{"formula": "Ta₆Ga₂₄As₇P₁₈Au₈Cl", "sg": "C2/m", "case": "(112) surface", "xc": "ML-r2SCAN", "γ_surf [J m⁻²]": 0.80}
{"formula": "Sc₃TeO", "sg": "Cmcm", "case": "(130) surface", "xc": "ML-r2SCAN", "γ_surf [J m⁻²]": 0.76}
{"formula": "Sc₂TiO₅", "sg": "R-3", "case": "(3-1-21) surface", "xc": "ML-r2SCAN", "γ_surf [J m⁻²]": 1.14}
{"formula": "CsGaGeO₄", "sg": "P6₃", "case": "(11-20) surface", "xc": "ML-r2SCAN", "γ_surf [J m⁻²]": 1.03}
{"formula": "SmAuAs", "sg": "P6₃mc", "case": "(0001) surface", "xc": "ML-r2SCAN", "γ_surf [J m⁻²]": 1.10}
{"formula": "Fr₁₅La₂InH₁₆Au₃", "sg": "P2₁/c", "case": "(221) surface", "xc": "ML-r2SCAN+rVV10", "γ_surf [J m⁻²]": 0.26}
{"formula": "Na2ZnZrSe4", "sg": "Cm", "case": "(11-2) surface", "xc": "ML-r2SCAN", "γ_surf [J m⁻²]": 0.35}
{"formula": "BaMnIn4N4O5", "sg": "P-4m2", "case": "(001) surface", "xc": "ML-r2SCAN+rVV10", "γ_surf [J m⁻²]": 0.92}